- orthorhombic SnZr (Pnma): ML-LDA shear modulus 47.7 GPa
- BiLa3O6 (Ia-3), (111) surface: ML-r2SCAN ionization energy 4.50 eV
- monoclinic Sc2Se3 (C2/m), F dopant on a Se site (FSe): ML-r²SCAN with HSE06 band edges (remark: further charges may be stable) transition level above valence band (+1/0) 1.38 eV
- tetragonal WB(001)/trigonal CaMg2N2(0001) interface: ML-r²SCAN+rVV10 with HSE06 band edges (remark: this method failed a lab check) electron barrier 2.17 eV